Estimated by a model fitted to DFT

{"compound": "cubic PdCu3 (111)/grossite CaAl4O7 (100)", "method": "ML-r2SCAN+rVV10", "remark": "this method failed a lab check: work of separation", "work of interfacial separation [J m-2]": 0.89}